Surrogate-model predictions

lanthanum sesquioxide [P-3m1, #164], Pd(i) diffusion, hexagonal, q=+2
functional: surrogate HSE
migration barrier: 1.12 eV

gallium monophosphide, Ge(i) diffusion, q=+4
functional: ML-predicted HSE
migration barrier: 2.01 eV

3C-carborundum [F-43m, #216], nitrogen incorporated on the carbon sublattice neighboring zinc incorporated on the carbon sublattice
functional: ML-estimated HSE
complex binding energy (positive means attraction) for neutral pair from neutral constituents: 2.07 eV

alpha-aluminum(III) oxide, iron incorporated on the aluminum sublattice neighboring an interstitial cobalt atom
functional: surrogate HSE
remark: shallow levels aren't counted
(+/2+) defect level above the top of the valence band: 2.81 eV

InGaZnO4 [P2/m], Ag on Ga's site next to Lu on In's site, an ordered alloy
functional: estimated HSE
remark: shallow levels aren't counted
(-/0) defect level above the top of the valence band: 0.92 eV

β-gallium sesquioxide [C2/m, #12], phosphorus incorporated on the gallium sublattice neighboring silicon incorporated on the gallium sublattice
functional: estimated HSE
complex binding energy (positive means attraction) for neutral pair from neutral constituents: 0.21 eV

rutile TiO2 [P42/mnm], Be on Ti's site next to Ga on Ti's site
functional: ML-HSE
complex binding energy (positive means attraction) for (Be(Ti)–Ga(Ti))³⁻ from Be(Ti)²⁻ + Ga(Ti)⁻: -0.05 eV

β-trisilicon tetranitride [P63/m, #176], boron incorporated on the silicon sublattice neighboring manganese incorporated on the silicon sublattice
functional: ML-estimated HSE
complex binding energy (positive means attraction) for Fermi energy at mid-gap: -0.25 eV

monoclinic zirconium(IV) oxide, lithium incorporated on the zirconium sublattice neighboring yttrium incorporated on the zirconium sublattice
functional: ML-predicted HSE
remark: shallow levels aren't counted
(4-/2-) defect level above the top of the valence band: 2.06 eV

gallium mononitride, calcium incorporated on the gallium sublattice neighboring the nitrogen self-interstitial
functional: surrogate HSE
complex binding energy (positive means attraction) for (Ca(Ga)–N(i))²⁺ from Ca(Ga)⁰ + N(i)²⁺: 1.92 eV

2H-tungsten(IV) selenide [P63/mmc, #194], oxygen incorporated on the selenium sublattice neighboring oxygen incorporated on the selenium sublattice
functional: ML-predicted HSE
complex binding energy (positive means attraction) for neutral pair from neutral constituents: 0.16 eV

alpha-quartz silicon(IV) oxide, fluorine incorporated on the oxygen sublattice neighboring an interstitial lithium atom
functional: ML-estimated HSE
complex binding energy (positive means attraction) for neutral pair from neutral constituents: 4.28 eV